Estimates only: a machine-learned model predicted what each named method would give, and no value below is a calculation or measurement. Some random noise has been added.

The ML-HSE06 result for the pair binding energy (energy of the isolated neutral defects minus that of the neutral pair) of the 1NN complex of the As-on-P substitution with As at a site normally held by Ga in zinc-blende GaP is 0.35 eV.
Estimated neutral binding energy (referenced to the two isolated neutral defects, positive if pairing is favoured) for a defect pair in crystalline InGaZnO4, with Ga and Zn ordered in rows with a single Bi atom replacing Ga next to a single Ga vacancy (ML-HSE06): about 3.95 eV.
We consider N substituting for Se immediately neighbouring the C interstitial in bulk 2H-WSe2, for which the ML-HSE06 defect binding energy (pair and separate parts all uncharged, positive means bound) is 1.1 eV.
The pair dissociation energy (energy needed to split the neutral pair into isolated neutral defects) for the Cr-on-Mo substitution directly beside a single Br atom replacing S in bulk 2H-MoS2, according to ML-HSE06, is 1.0 eV.
With the ML-HSE06 functional, the neutral-pair binding energy (positive when the pair is more stable than its separate neutral parts) for S on the Se sublattice directly beside substitutional Cl on the Se site in monolayer MoSe2 works out to 0.4 eV.
Applied to the nearest-neighbour pair of an extra Mn atom between lattice sites and Bi on the Al sublattice in AlN (P63mc) (remark: all defects neutral), ML-HSE06 gives the defect-defect binding energy as 1.1 eV.
